Estimates for ideal, clean interfaces

crystal	functional	remark	work of separation [J/m2]
tetragonal CuAl2 (211)/fcc Pt (100) stack	ML-predicted r2SCAN+rVV10	-	5.4
Fm-3m GdSb(100) on P63/mmc Hf(10-10)	ML-predicted r2SCAN+rVV10	-	2.7
I-42m NiSi3P4(100) on C2/c YNbO4(010)	ML-predicted r2SCAN+rVV10	-	0.4
orthorhombic YGe (010)/cubic Mg2Sn (111) stack	ML-predicted r2SCAN+rVV10	this method failed a lab check: work of separation	1.4
Be(0001) on Al2O3(11−20) (corundum structure)	ML-predicted r2SCAN+rVV10	this method failed a lab check: a work of adhesion's change between two substrates	1.2
Fm-3m TaC(100) on R-3m CaGa2As2(11-20)	ML-predicted r2SCAN+rVV10	this method failed a lab check: work of separation	1.1
tetragonal Pt3Ge (101)/tetragonal Mo5Si3 (101) stack	ML-predicted r2SCAN+rVV10	-	3.9
orthorhombic ZnGeN2 (010)/rhombohedral Ga2O3 (01-12) stack	ML-predicted r2SCAN+rVV10	-	3.1
tetragonal ZrH2 (101)/cubic Mo3Si (100) stack	ML-predicted r2SCAN+rVV10	-	2.8
Pm-3m LuMg(111) on Fm-3m K2S(111)	ML-predicted r2SCAN+rVV10	this method failed a lab check: work of separation	1.2
cubic LuS (100)/tetragonal Hf3Ge (100) stack	ML-predicted r2SCAN+rVV10	-	2.5
Pm-3m ThRh3(100) on I4/mmm Pt2Si(112)	ML-predicted r2SCAN+rVV10	-	3.8
tetragonal Pd4S (100)/orthorhombic Rh2O3 (010) stack	ML-predicted r2SCAN+rVV10	this method failed a lab check: work of separation	2.4
Pm-3m YZn(100) on R-3m BaNiF6(10-10)	ML-predicted r2SCAN+rVV10	this method failed a lab check: work of separation	6.8
orthorhombic NiSi (111)/trigonal TiSe2 (0001) stack	ML-predicted r2SCAN+rVV10	-	1.3
rhombohedral BaSiF6 (11-20)/rhombohedral TlBiS2 (0001) stack	ML-predicted r2SCAN+rVV10	-	0.2
rhombohedral KLaTe2 (0001)/α-Mg3Sb2 (0001) stack	ML-predicted r2SCAN+rVV10	-	0.7
rhombohedral KSmS2 (10-14)/hexagonal YCuO2 (11-22) stack	ML-predicted r2SCAN+rVV10	-	1
L10 MnPt (110)/monoclinic Bi2O3 (010) stack	ML-predicted r2SCAN+rVV10	this method failed a lab check: work of separation	1.3
cubic MgAu (100)/β′-TaRu (110) stack	ML-predicted r2SCAN+rVV10	-	3.2
cubic YP (100)/CsCl-type PrCd (111) stack	ML-predicted r2SCAN+rVV10	-	1.2
tetragonal CoPt (001)/trigonal TiSe2 (0001) stack	ML-predicted r2SCAN+rVV10	-	1.7
Fm-3m PtIn2(111) on Pnma SnS(100)	ML-predicted r2SCAN+rVV10	this method failed a lab check: work of separation	0.7
P63/mmc Zr(10-11) on P6/mmm YB2(11-20)	ML-predicted r2SCAN+rVV10	-	3.5
Ta(110) on MoSi2(101) (molybdenum disilicide structure)	ML-predicted r2SCAN+rVV10	this method has passed no lab check, and failed one on pairs that react	4.4
orthorhombic Co2Si (101)/rhombohedral CuRhO2 (10-14) stack	ML-predicted r2SCAN+rVV10	this method failed a lab check: work of separation	3.3
hexagonal Ti (0001)/cubic NdB6 (111) stack	ML-predicted r2SCAN+rVV10	-	3.9
Al (001) deposited on β-gallia-structured Ga2O3 (100)	ML-predicted r2SCAN+rVV10	this method failed a lab check: a work of adhesion's change between two substrates	0.7
tetragonal InBi (001)/cubic YZn (100) stack	ML-predicted r2SCAN+rVV10	-	1.9
P63/mmc Ti2GaC(0001) on Fm-3m ThGe(100)	ML-predicted r2SCAN+rVV10	-	3
trigonal La2O3 (0001)/tetragonal InGaAs2 (112) [zincblende (110)] stack	ML-predicted r2SCAN+rVV10	-	0.9
tetragonal Zr3Te (110)/perovskite LaRhO3 (001) stack	ML-predicted r2SCAN+rVV10	this method failed a lab check: work of separation	5.7